Crystal  Theory  Remark  Volumetric mass density [g/cc]
amorphous La₀.₇₃Zr₀.₂₇O₁.₆₄  ML-r2SCAN+rVV10  a learned potential made the glass  6.04
amorphous Si₀.₇₃Y₀.₂₂Ca₀.₀₅O₁.₈₄  ML-r2SCAN+rVV10  a learned potential made the glass  3.00
amorphous Nb₀.₄₂Hf₀.₃₅Sr₀.₂₃O₁.₉₈  ML-r2SCAN+rVV10  a learned potential made the glass  6.03
amorphous Al71Sr23Si6 oxide  ML-r2SCAN+rVV10  a learned potential made the glass  3.34
amorphous Si₀.₈₆Mg₀.₁₄O₁.₈₆  ML-r2SCAN+rVV10  a learned potential made the glass  2.33
amorphous silicon zirconium aluminum oxynitride (Zr/(Si+Zr+Al) = 0.26, Al/(Si+Zr+Al) = 0.14, N/(N+O) = 0.21)  ML-r2SCAN+rVV10  a learned potential made the glass  3.36
amorphous Ta36Hf36Ti15Zr13 oxide  ML-r2SCAN+rVV10  a learned potential made the glass  7.58
amorphous Zr₀.₇₁Al₀.₂₉O₁.₈₆  ML-r2SCAN+rVV10  a learned potential made the glass  4.97
amorphous Fe48B18Co28Ta6  ML-r²SCAN  a learned potential made the glass  8.66
amorphous silicon sodium oxynitride (Na/(Si+Na) = 0.06, N/(N+O) = 0.37)  ML-r2SCAN+rVV10  a learned potential made the glass  2.59
amorphous Ni₀.₆₈Ge₀.₂₄Zr₀.₀₈  ML-r²SCAN  a learned potential made the glass  8.52
amorphous Ta₀.₄₉Hf₀.₄₂Zr₀.₀₉O₂.₂₅  ML-r2SCAN+rVV10  a learned potential made the glass  8.24
amorphous Y46Si20Hf18Ti16 oxide  ML-r2SCAN+rVV10  a learned potential made the glass  5.32
amorphous Pb38Ba27B21Si14 oxide  ML-r2SCAN+rVV10  a learned potential made the glass  5.98
amorphous Ni-B (20 at.% B, balance Ni)  ML-r²SCAN  a learned potential made the glass  8.47
amorphous silicon magnesium oxynitride (Mg/(Si+Mg) = 0.26, N/(N+O) = 0.31)  ML-r2SCAN+rVV10  a learned potential made the glass  2.74
amorphous As24S48W28  ML-r2SCAN+rVV10  a learned potential made the glass  6.22
amorphous Sc37La36Hf27 oxide  ML-r2SCAN+rVV10  a learned potential made the glass  6.40
amorphous indium gallium oxide (Ga/(In+Ga) = 0.3)  ML-r2SCAN+rVV10  a learned potential made the glass  6.46
amorphous aluminum strontium oxynitride (Sr/(Al+Sr) = 0.31, N/(N+O) = 0.26)  ML-r2SCAN+rVV10  a learned potential made the glass  3.59
amorphous Ni₀.₅₈B₀.₂₈C₀.₁₄  ML-r²SCAN  a learned potential made the glass  7.41
amorphous Fe₀.₆₅B₀.₃₂Cu₀.₀₃  ML-r²SCAN  a learned potential made the glass  7.15
amorphous Al₀.₆₄Ti₀.₁₄Ba₀.₁₃Hf₀.₀₉O₁.₅₅  ML-r2SCAN+rVV10  a learned potential made the glass  4.27
amorphous Al₀.₄₁P₀.₃₃Si₀.₁₈Li₀.₀₈O₁.₈₄  ML-r2SCAN+rVV10  a learned potential made the glass  2.50
amorphous Te₀.₄₈Se₀.₃Sb₀.₂₂  ML-r2SCAN+rVV10  a learned potential made the glass  5.54
amorphous Si65Ni16P12Li7 oxide  ML-r2SCAN+rVV10  a learned potential made the glass  2.52
amorphous Si₀.₈La₀.₁₂Ti₀.₀₈O₁.₉₄  ML-r2SCAN+rVV10  a learned potential made the glass  2.87
amorphous In₀.₈₁Zn₀.₁₄W₀.₀₅O₁.₅  ML-r2SCAN+rVV10  a learned potential made the glass  6.83
amorphous Se₀.₈Bi₀.₁₅Sb₀.₀₅  ML-r2SCAN+rVV10  a learned potential made the glass  5.04
amorphous Si54Al38Y5B3 oxynitride with 17% N  ML-r2SCAN+rVV10  a learned potential made the glass  2.84
amorphous Co₀.₇₂Zr₀.₁₃B₀.₁₁Ta₀.₀₄  ML-r²SCAN  a learned potential made the glass  8.72
amorphous Hf₀.₅₂Mg₀.₂₇Al₀.₂₁O₁.₆₂  ML-r2SCAN+rVV10  a learned potential made the glass  7.07